At the ML-r2SCAN level, LaMg2 (Fd-3m) shows a universal anisotropy index (5G_V/G_R + K_V/K_R − 6) of 0.254.

At the ML-r²SCAN+U level, Be2NiWO6 (P2_1/c) shows a universal anisotropy index (5G_V/G_R + K_V/K_R − 6) of 0.173.

At the ML-r²SCAN+rVV10 level, GeV2Se2S4 (C2/m) shows a universal anisotropy index (5G_V/G_R + K_V/K_R − 6) of 4.4.

At the ML-r2SCAN level, AuInHfO5 (P1) shows a universal anisotropy index (5G_V/G_R + K_V/K_R − 6) of 1.25.